These calculated values have been blurred a little, so none is exact

approximate HSE06 predicts that a Si dopant on a Hf site neighboring a Ti dopant on a Hf site in polar orthorhombic HfO2 (Pca2_1, #29) has an ε(-1/-2) − E_v of 4.86 eV.